Surrogate-model predictions

crystal  functional  interfacial work of separation [J/m²]
LiO (0001)/SrZn2As2 (10-11) junction  surrogate r2SCAN+rVV10  0.9